Predictions of a model fitted to DFT.

crystal  method  band offset VBM(film) − VBM(substrate) [eV]
rock-salt potassium fluoride (100)/γ-Bi2MoO6 (120) junction  ML-r2SCAN+rVV10 with HSE06 band edges  -2.02
orthorhombic Ba2ZnSb2 (011)/α-Cr2O3 (0001) junction, lattice match 2  ML-r2SCAN+rVV10 with HSE06 band edges  3.02